Estimates for ideal, clean interfaces

{"formula": "rhombohedral Ti₅Al₂C₃(0001)/orthorhombic RuAs₂(010) junction", "xc": "ML-r²SCAN+rVV10", "remark": "this method failed a lab check: work of separation", "work of separation [J m-2]": 4.41}
{"formula": "hexagonal Ti(101̄1)/fcc Al(100) junction", "xc": "ML-r²SCAN+rVV10", "work of separation [J m-2]": 3.99}